compound, method, remark, "effective gate work function φm,eff [eV]"
film of Co3Ni on ZrO2, ML-r²SCAN, a learned potential made the glass; this method failed a lab check, 4.4
Hf3Mn on amorphous SiO2, ML-r²SCAN, a learned potential made the glass; this method failed a lab check, 3.7
film of crystalline RuZn on Al2O3, ML-r²SCAN, a learned potential made the glass; this method failed a lab check, 4.6
film of largely disordered AlPt on Al2O3, ML-r²SCAN, a learned potential made the glass; this method failed a lab check, 4.2